Typical value at room temperature, ML-estimated zero-frequency dielectric constant of AlO: 7.0
Typical value at room temperature, ML-estimated zero-frequency dielectric constant of triclinic Li2Mo2O7 (space group P-1, triclinic): 9.0